Learned estimates of DFT results for known or invented materials.

Within ML-DFT-r2SCAN, BiCu2Cs4P in Amm2 is found to have an estimated band gap of 1.17 eV.

Within ML-DFT-r2SCAN, Ni2Ca3Si2 in Immm is found to have an estimated band gap of 0.00 eV.

Within ML-DFT-r2SCAN, HfTl2Te3 in Pnma is found to have an estimated band gap of 0.56 eV.

Cr2MnNa3Se6 in C2/m was studied in ML-r²SCAN+rVV10, where its estimated band gap equals 0.00 eV.